Estimates, from a fitted model

Columns: ML-estimated bulk modulus [GPa]; ML-estimated room-temperature thermal conductivity [W/(m K)]
AgAl4Rb, 54 34
Zr6AlSiC4, 156 19
Co5B3, 245 24
cubic V2F (Fd-3m), 154 14
Ga3As, 53 12
tetragonal Gd0.7Nd0.3VO4 (I4_1/amd), 119 6.6
Re0.9Mo0.1, 354 30
Sr3AsP3, 47.3 1.3
GeIn2NiS4, 56 1.3
Se11Ge8, 22.0 1.5
NaLu0.85Sc0.15O2, 98 4.0
rhombohedral Tl0.01Au0.99ClO (R-3), 48.3 3.6
Zn3Sn2Ge2N6, 138 9
Ba(AsO3)2, 91 4.9
Ba0.92Ni4Sn1.5Sb10.5, 77 10
Lu2Zr2O7, 171 1.8
Fe0.92Mo0.08, 157 20
KSe0.8Te0.2O2F, 22.0 0.8
La0.9Gd0.1NiSb3, 85 8
RbMoH5C3N4O3, 15.6 1.6
BiSF, 47.4 1.3
hexagonal Ru0.8Fe0.2 (P6_3/mmc), 285 52
Ho3Si9Ir36C, 296 7.1
Pd3Te2Au, 111 11
FeCu0.54Ag0.46Se2, 48.9 3.8
NaAg2BO3 (Pmmn), 61 1.3
TlInO3, 167 7.6
Tm0.9Dy0.1CrO3, 203 3.6
Ba2FeH6, 42.4 2.3
Ga2AsO4, 63 2.9
Na(FeS3)4, 56 4.2
Al0.87Fe0.13O2H, 128 6.9